ML estimates for real and hypothetical materials (not first-principles results)

ML-r2SCAN meta-GGA run on amorphous Mg71Zn20N9 (at.%) (remark: a learned potential made the glass) finished: formation energy = -0.11 eV/atom
ML-r2SCAN meta-GGA run on intermetallic Y2ZrSc3Ni6 in I-4m2 finished: shear modulus = 38.8 GPa
ML-r2SCAN with HSE06 band edges run on α-FeSi2 on ZnO(0001) (remark: this method failed a lab check) finished: electron barrier = -0.61 eV
ML-r2SCAN meta-GGA run on Ba3Ni on amorphous Al2O3 (remark: a learned potential made the glass) finished: unrelaxed work of separation = 2.21 J/m²
ML-r2SCAN with HSE06 band edges run on Sr7HfB6O18 in R-3, Mg-on-Sr substitution (Mg_Sr), defect formation energy minimized over growth conditions (remark: further charges may be stable) finished: formation energy with Fermi level in mid gap = 0.84 eV
ML-r2SCAN on a learned potential's paths run on zirconium zinc silicide (ZrZnSi) in Pnma, Zn hopping between interstitial positions, path: the easiest finished: migration barrier = 0.41 eV
ML-HSE06+SOC run on InxGa1−xAs (x = 0.5625)/InxAl1−xAs (x = 0.75) on a (001) InAs substrate (remark: this method failed a lab check) finished: electron barrier from the first layer into the second = 0.26 eV
ML-r2SCAN+rVV10 run on amorphous Au50H50 (density 2.291 g/cm³) (remark: a learned potential made the glass) finished: Young's modulus = 87 GPa
ML-r2SCAN meta-GGA run on lanthanum cobalt germanide (La11CoGe2) in C2/m (remark: without LO-TO splitting) finished: highest zone-center phonon = 147 cm-1
ML-r2SCAN meta-GGA run on intermetallic TiPt7La2 in I4/mmm finished: plasma frequency = 3.58 eV
ML-r2SCAN+rVV10 with HSE06 band edges run on P63/mmc TiSe(10-10) on P3121 Te(10-10), fit 2 (remark: this method failed a lab check) finished: electron barrier = 0.30 eV
ML-r2SCAN+rVV10 run on SnGe3Se4 in R3m, one germanium and one tin atom with their lattice sites swapped, charge: 0 finished: energy to exchange two nearby atoms = -0.06 eV
ML-r2SCAN meta-GGA run on amorphous In51Sn34Ga15 oxide (remark: a learned potential made the glass) finished: static dielectric constant = 15.2
ML-r2SCAN meta-GGA run on intermetallic La3IrPd2 in Cmmm, one palladium and one iridium atom with their lattice sites swapped, charge: 0 finished: energy to exchange two nearby atoms = -0.08 eV
ML-r2SCAN meta-GGA run on largely disordered BaPb on amorphous HfSiO4 (remark: a learned potential made the glass; this method failed a lab check) finished: effective work function = 3.58 eV
ML-r2SCAN meta-GGA run on Sm4SeS3 (100) surface in C2/m finished: adsorption energy of NH3 by r2SCAN = -0.85 eV
ML-r2SCAN meta-GGA run on intermetallic TiNi2Cu (010) surface in Pmmn finished: work function = 4.51 eV
ML-HSE06 hybrid DFT run on uranium iridium oxide (UIr2O4) in I41/a finished: predicted band gap = 0.28 eV
ML-r2SCAN meta-GGA run on InSi2Ag5Pd7Au2 in Pnma finished: formation energy = -0.32 eV/atom
ML-r2SCAN meta-GGA run on yttrium scandium nitride (Y2ScN3) in C2/m finished: bulk modulus = 183 GPa
ML-r2SCAN meta-GGA run on CsHSeO4 (010) surface in P21/c finished: ionization potential = 7.28 eV
ML-r2SCAN+rVV10 run on LiSrBr3 in C2/c finished: electron effective mass = 0.40 m_e
ML-r2SCAN+rVV10 run on Ba2SiTe2Se2 (10-1) surface in P21/m finished: surface energy = 0.35 J/m2
ML-r2SCAN+rVV10, quasi-harmonic to first order run on lutetium zirconium gallium carbide (Lu3Zr6GaC5) in P-3m1 finished: mean linear thermal expansion at 300 K by r2SCAN = 6.5 10⁻⁶/K